Surrogate-model predictions

4H-SiC, nearest-neighbor pair of nitrogen substituting for silicon and substitutional arsenic on the silicon sublattice
functional: estimated HSE06
energy released by the reaction As_Si(+1) + N_Si(-1) → As_Si–N_Si(0): 0.89 eV

monoclinic HfO2, Mg at a site normally held by Hf immediately neighbouring Li on the Hf sublattice
functional: ML-estimated HSE06
energy gain upon Li_Hf(0) + Mg_Hf(0) → Li_Hf–Mg_Hf(0): 1.12 eV